# Neural-network predictions for known or invented materials

Al5La2Pd3 (Ibam), (010) facet | ML-r2SCAN meta-GGA | specific surface energy: 1.3 J/m2
Al4InNb12O6Pb (P-6), (11-20) facet | ML-r2SCAN meta-GGA | specific surface energy: 1.5 J/m2
Au2Cu4Zr3 (P-62m), (30-31) facet | ML-r2SCAN meta-GGA | specific surface energy: 1.8 J/m2
Ca3GeO (Pm-3m), (100) facet | ML-r²SCAN+rVV10 | specific surface energy: 1.1 J/m2
Al16Co7Sc6 (Fm-3m), (111) facet | ML-r²SCAN+rVV10 | specific surface energy: 2.0 J/m2
ZnCO3 (R-3), (02-21) surface | ML-r2SCAN meta-GGA | specific surface energy: 0.6 J/m2
GaSr (I4/mcm), (310) facet | ML-r²SCAN+rVV10 | specific surface energy: 0.7 J/m2
AgAl3Pt4Y2 (P-4m2), (110) facet | ML-r2SCAN meta-GGA | specific surface energy: 1.4 J/m2
Lu2Mo3Si4 (Pnma), (210) surface | ML-r2SCAN meta-GGA | specific surface energy: 2.1 J/m2
TlGaBr4 (P21/c), (10-1) surface | ML-r²SCAN+rVV10 | specific surface energy: 0.1 J/m2
Ge4MoSb3 (P2/c), (010) facet | ML-r²SCAN+rVV10 | specific surface energy: 0.8 J/m2
Br6SnV2 (P-1), (010) facet | ML-r²SCAN+rVV10 | specific surface energy: 0.2 J/m2